Estimates from a network trained on simulations

ML-HSE06 + spin-orbit coupling predicts that AlP/Al0.75Ga0.25As0.125P0.875 on InP(001) (remark: this method failed a lab check) has an electron barrier from the first layer into the second of 0.10 eV. ML-r²SCAN+rVV10 gives PrSF(001) with a HoS(100) overlayer (remark: this method failed a lab check) a work of separation of 1.08 J/m². ML-HSE06 + spin-orbit coupling predicts that the junction between Hg0.5625Mg0.4375S0.625Se0.375 and In0.5Al0.4375Ga0.0625As, pseudomorphic on InP(110) (remark: this method failed a lab check) has an electron barrier from the first layer into the second of 0.60 eV. ML-BEEF-vdW, on RPBE's structures gives the (112) surface of TiIn2Ge (space group P42/mmc) an adsorption energy of H by BEEF-vdW of -0.11 eV.